Ti4RuOs3 in Im-3m by ML-r²SCAN → shear sound velocity 3.33 km s⁻¹